Machine-learning estimates, not calculations

According to ML-estimated r²SCAN+rVV10, Fm-3m ThGe(100) on Fm-3m Fe3Al(100) has a work of separation per unit area of 2.82 J/m^2. According to ML-estimated r²SCAN+rVV10, Fd-3m ScNi2(111) on Fm-3m Co2MnSn(111) has a work of separation per unit area of 4.31 J/m^2. At the ML-estimated r²SCAN+rVV10 level, P6/mmm NbB2(10-11) on top of Fm-3m BaF2(111) (remark: this method failed a lab check: work of separation) shows a work of separation per unit area of 0.64 J/m^2. According to ML-estimated r²SCAN+rVV10, Imma Zn2SnO4(001) [spinel (100)] on Fd-3m MgRh2O4(100) has a work of separation per unit area of 2.21 J/m^2. At the ML-estimated r²SCAN+rVV10 level, Fd-3m ScNi2(111) on top of Pm-3m CoGa(111) shows a work of separation per unit area of 3.96 J/m^2. According to ML-estimated r²SCAN+rVV10, Pm-3m Sc3InN(110) on top of R3c BiAlO3(11-20) (remark: this method failed a lab check: work of separation) has a work of separation per unit area of 3.01 J/m^2. At the ML-estimated r²SCAN+rVV10 level, P63/mmc Cr2AlC(0001) on Pm-3m YB6(111) shows a work of separation per unit area of 4.5 J/m^2. According to ML-estimated r²SCAN+rVV10, Pm-3m TmTl(110) on Pm-3m YMg(100) has a work of separation per unit area of 1.98 J/m^2. At the ML-estimated r²SCAN+rVV10 level, Fm-3m Pd(110) on P4/mbm Ta3B2(110) shows a work of separation per unit area of 5.17 J/m^2. At the ML-estimated r²SCAN+rVV10 level, Fm-3m Fe3Al(110) on top of R-3m PdCoO2(01-12) shows a work of separation per unit area of 3.54 J/m^2. At the ML-estimated r²SCAN+rVV10 level, P4_2/mnm CoGa3(001) on top of R-3m AgScO2(01-12) (remark: this method failed a lab check: work of separation) shows a work of separation per unit area of 1.48 J/m^2. According to ML-estimated r²SCAN+rVV10, Pm-3n Mo3Ge(111) on top of I4/mmm MoSi2(110) has a work of separation per unit area of 4.09 J/m^2. At the ML-estimated r²SCAN+rVV10 level, a Sb(0001) coating on Sc-ended ScB2(0001) (remark: this method has passed no lab check, and failed one on pairs that react) shows an interface separation energy of 1.6 J/m^2. According to ML-estimated r²SCAN+rVV10, P6_3/mmc TlInS2(0001) on top of P6_3mc PbI2(0001) [4H polytype] has a work of separation per unit area of 0.18 J/m^2. At the ML-estimated r²SCAN+rVV10 level, F-43m AlSb(111)B on top of P3_121 AlPO4(0001) shows a work of separation per unit area of 0.75 J/m^2. According to ML-estimated r²SCAN+rVV10, P63/mmc Zr(10-11) on Fm-3m KCl(100) (remark: this method failed a lab check: work of separation) has a work of separation per unit area of 0.54 J/m^2. According to ML-estimated r²SCAN+rVV10, Fm-3m Ag(100) on R3m NiS(10-11) has a work of separation per unit area of 1.49 J/m^2. According to ML-estimated r²SCAN+rVV10, F-43m GaSb(100) on top of F-43m TiNiSn(100) has a work of separation per unit area of 2.82 J/m^2. According to ML-estimated r²SCAN+rVV10, Pm-3m TmMg(100) on top of I4_1/amd WB(001) has a work of separation per unit area of 3.58 J/m^2. According to ML-estimated r²SCAN+rVV10, Fm-3m Yb(100) on top of Fm-3m LiCl(100) (remark: this method failed a lab check: work of separation) has a work of separation per unit area of 0.44 J/m^2. At the ML-estimated r²SCAN+rVV10 level, Pm-3m LuMg(100) on top of I-42d AgGaSe2(103) (remark: this method failed a lab check: work of separation) shows a work of separation per unit area of 3.2 J/m^2. At the ML-estimated r²SCAN+rVV10 level, P4_2/n Nb3Si(100) on top of P-6m2 TaN(10-10) shows a work of separation per unit area of 2.65 J/m^2. At the ML-estimated r²SCAN+rVV10 level, Fm-3m ThN(100) on top of Fddd TiGe2(001) shows a work of separation per unit area of 2.1 J/m^2. According to ML-estimated r²SCAN+rVV10, P63/mcm Zr5Al3C(10-11) on Pm-3m RuAl(110) has a work of separation per unit area of 3.76 J/m^2.